Approximate values from a learned model:

Gd3AuO6 in No. 2; ML-DFT-r2SCAN; predicted hydrostatic deformation potential of the lowest direct gap (dE/d ln V): -2.6 eV
Ni(AsO4)2 in R3; ML-r2SCAN+U; predicted hydrostatic deformation potential of the lowest direct gap (dE/d ln V): -0.3 eV
Ca3ScBi3 in P21/c; ML-r2SCAN+rVV10; predicted hydrostatic deformation potential of the lowest direct gap (dE/d ln V): 1.6 eV
YGaS3 in No. 40; ML-r2SCAN+rVV10; predicted hydrostatic deformation potential of the lowest direct gap (dE/d ln V): 1.7 eV
CsAg3S2 in No. 72; ML-DFT-r2SCAN; predicted hydrostatic deformation potential of the lowest direct gap (dE/d ln V): 0.3 eV
Sr2YNa2SbO7 in No. 46; ML-r2SCAN+U; predicted hydrostatic deformation potential of the lowest direct gap (dE/d ln V): -4.5 eV
Cr(SeMn4)2 in No. 146; ML-r2SCAN+U; predicted hydrostatic deformation potential of the lowest direct gap (dE/d ln V): 0.8 eV
Sr2PtGeO6 in No. 14; ML-DFT-r2SCAN; predicted hydrostatic deformation potential of the lowest direct gap (dE/d ln V): -3.9 eV
NdCr3V4O12 in No. 148; ML-r2SCAN+U (remark: 4f levels left out); predicted hydrostatic deformation potential of the lowest direct gap (dE/d ln V): 0.9 eV
Cs2WO4 in Pnma; ML-DFT-r2SCAN; predicted hydrostatic deformation potential of the lowest direct gap (dE/d ln V): -3.6 eV
CaBaO2 in Pmn21; ML-DFT-r2SCAN; predicted hydrostatic deformation potential of the lowest direct gap (dE/d ln V): 0.9 eV
C5H9LiO2 in No. 14; ML-r2SCAN+U+rVV10; predicted hydrostatic deformation potential of the lowest direct gap (dE/d ln V): -0.7 eV
GeSb2W2Se8 in No. 16; ML-r2SCAN+rVV10; predicted hydrostatic deformation potential of the lowest direct gap (dE/d ln V): 1.0 eV
Y2Pt2O7 in No. 12; ML-r2SCAN+U; predicted hydrostatic deformation potential of the lowest direct gap (dE/d ln V): -2.4 eV
C12H12Br2CoO2 in No. 2; ML-r2SCAN+rVV10; predicted hydrostatic deformation potential of the lowest direct gap (dE/d ln V): 0.4 eV
ordered Hg0.5Zn0.5Co2S4 in No. 216; ML-DFT-r2SCAN; predicted hydrostatic deformation potential of the lowest direct gap (dE/d ln V): 0.3 eV
KLaSi in No. 62; ML-DFT-r2SCAN; predicted hydrostatic deformation potential of the lowest direct gap (dE/d ln V): 0.8 eV
PbCo2F6 in No. 146; ML-r2SCAN+U; predicted hydrostatic deformation potential of the lowest direct gap (dE/d ln V): 0.6 eV
MgTaO3 in No. 60; ML-DFT-r2SCAN; predicted hydrostatic deformation potential of the lowest direct gap (dE/d ln V): 0.5 eV
CaYAgTe2S in No. 63; ML-r2SCAN+rVV10; predicted hydrostatic deformation potential of the lowest direct gap (dE/d ln V): 1.8 eV
SiSeO in I-42d; ML-r2SCAN+rVV10; predicted hydrostatic deformation potential of the lowest direct gap (dE/d ln V): 1.7 eV
Zn2GeS4 in No. 2; ML-DFT-r2SCAN; predicted hydrostatic deformation potential of the lowest direct gap (dE/d ln V): -1.9 eV
Ca2GaAsO6 in R3; ML-DFT-r2SCAN; predicted hydrostatic deformation potential of the lowest direct gap (dE/d ln V): -10.6 eV
RbKTeO4 in Ama2; ML-DFT-r2SCAN; predicted hydrostatic deformation potential of the lowest direct gap (dE/d ln V): -0.7 eV
potassium orthogermanate (K4GeO4) in No. 2; ML-DFT-r2SCAN; predicted hydrostatic deformation potential of the lowest direct gap (dE/d ln V): -4.5 eV
FeHP2S7 in P21/c; ML-r2SCAN+U; predicted hydrostatic deformation potential of the lowest direct gap (dE/d ln V): 0.5 eV
Y2SnWO8 in I-4; ML-DFT-r2SCAN; predicted hydrostatic deformation potential of the lowest direct gap (dE/d ln V): -2.4 eV
MgIn2TeS6 in C2/c; ML-DFT-r2SCAN; predicted hydrostatic deformation potential of the lowest direct gap (dE/d ln V): -0.8 eV
Ba2Ni7F18 in No. 2; ML-DFT-r2SCAN; predicted hydrostatic deformation potential of the lowest direct gap (dE/d ln V): -0.2 eV
Mg6MnSe8 in No. 225; ML-r2SCAN+U; predicted hydrostatic deformation potential of the lowest direct gap (dE/d ln V): 0.6 eV
GaCO3 in No. 167; ML-r2SCAN+U; predicted hydrostatic deformation potential of the lowest direct gap (dE/d ln V): -5.6 eV
HfVF6 in P21; ML-r2SCAN+U; predicted hydrostatic deformation potential of the lowest direct gap (dE/d ln V): 0.4 eV